Zr2Co3Sn in P63/mmc, no. 194 was studied in ML-r²SCAN, where its states at Fermi level equals 0.63 per eV per atom.